a-Al–Mo–Si (22 at.% Al, 9 at.% Mo and 69 at.% Si) / ML-r²SCAN (remark: a learned potential made the glass) / formation energy per atom: 0.1 eV/atom
amorphous Y69P27B4 oxide / ML-r2SCAN+rVV10 (remark: a learned potential made the glass) / formation energy per atom: -3.5 eV/atom
amorphous Hf87Ta8Si5 at 2.232 g/cm³ / ML-r2SCAN+rVV10 (remark: a learned potential made the glass) / formation energy per atom: 0.2 eV/atom
amorphous Hf67Ti33 / ML-r²SCAN (remark: a learned potential made the glass) / formation energy per atom: 0.1 eV/atom
amorphous indium boron yttrium oxide (In0.84B0.08Y0.08O1.5) / ML-r2SCAN+rVV10 (remark: a learned potential made the glass) / formation energy per atom: -2.0 eV/atom
amorphous potassium gallium indium oxide (Ga/(K+Ga+In) = 0.18, In/(K+Ga+In) = 0.04) / ML-r2SCAN+rVV10 (remark: a learned potential made the glass) / formation energy per atom: -1.8 eV/atom
a-SiPBOx (Si:P:B = 71:15:14) / ML-r2SCAN+rVV10 (remark: a learned potential made the glass) / formation energy per atom: -2.8 eV/atom
amorphous Zn74Si26 / ML-r²SCAN (remark: a learned potential made the glass) / formation energy per atom: 0.2 eV/atom